Estimated by a model fitted to DFT

WB(001)/ZrSi2(021) junction by ML-predicted r2SCAN+rVV10 => work of separation 2.99 J/m^2
C2/m CuAl(001) on F-43m InP(110) by ML-predicted r2SCAN+rVV10 (remark: this method failed a lab check: work of separation) => work of separation 1.82 J/m^2
Co2AlSi2(0001)/NbP(101) junction by ML-predicted r2SCAN+rVV10 => work of separation 2.74 J/m^2
P63/mmc Ti2AlC(0001) on R-3c Ga2O3(01-12) by ML-predicted r2SCAN+rVV10 (remark: this method failed a lab check: work of separation) => work of separation 4.19 J/m^2
WC(10-11)/YbPd(110) junction by ML-predicted r2SCAN+rVV10 => work of separation 2.66 J/m^2
AlInP2(112) [zincblende (110)]/BaTe2(112) junction by ML-predicted r2SCAN+rVV10 => work of separation 0.71 J/m^2
CuGaSe2(101)/CuInS2(101) junction by ML-predicted r2SCAN+rVV10 => work of separation 1.11 J/m^2
I41/amd Mo2N(100) on Pm-3m TlCl(110) by ML-predicted r2SCAN+rVV10 (remark: this method failed a lab check: work of separation) => work of separation 0.96 J/m^2
Ti5Si4(101)/VP(10-10) junction by ML-predicted r2SCAN+rVV10 => work of separation 3.12 J/m^2
Cr3C2(100)/AlInAs2(100) [zincblende (110)] junction by ML-predicted r2SCAN+rVV10 (remark: this method failed a lab check: work of separation) => work of separation 2.43 J/m^2
Pm-3m Sr3SnO(100) on Fd-3m LaPt2(100) by ML-predicted r2SCAN+rVV10 => work of separation 1.7 J/m^2
Ti2O(01-11)/RbNdSe2(10-11) junction by ML-predicted r2SCAN+rVV10 (remark: this method failed a lab check: work of separation) => work of separation 0.93 J/m^2
P213 CoSi(111) on I4/mcm CoSn2(100) by ML-predicted r2SCAN+rVV10 => work of separation 2.51 J/m^2
ScNiSb(110)/ThOTe(001) junction by ML-predicted r2SCAN+rVV10 => work of separation 0.92 J/m^2
TaIr3(100)/CrB4(101) junction by ML-predicted r2SCAN+rVV10 => work of separation 5.46 J/m^2
P6/mmm TaB2(10-11) on P4/mmm NbRu(111) by ML-predicted r2SCAN+rVV10 => work of separation 4.07 J/m^2
P63/mmc NbSe2(0001) on P63/mmc NiAs(10-10) by ML-predicted r2SCAN+rVV10 => work of separation 0.49 J/m^2
Rh(100)/VNi3(001) junction by ML-predicted r2SCAN+rVV10 => work of separation 5.7 J/m^2
Pnma TiB(001) on I4/m Ti5Te4(100) by ML-predicted r2SCAN+rVV10 => work of separation 1.78 J/m^2
Mo3Ge(110)/ZrB2(10-11) junction by ML-predicted r2SCAN+rVV10 => work of separation 4.39 J/m^2
I4/mcm Hf2Si(001) on Fm-3m Ag(100) by ML-predicted r2SCAN+rVV10 => work of separation 3.28 J/m^2
Pnma IrGe(001) on P6/mmm LaZn5(10-10) by ML-predicted r2SCAN+rVV10 => work of separation 3.08 J/m^2
IrF3(10-11)/HfO2(001) (Pbca) junction by ML-predicted r2SCAN+rVV10 => work of separation 1.52 J/m^2
Li(110) on a C(110) (diamond structure) substrate by ML-predicted r2SCAN+rVV10 (remark: this method failed its lab check) => work of separation 2.53 J/m^2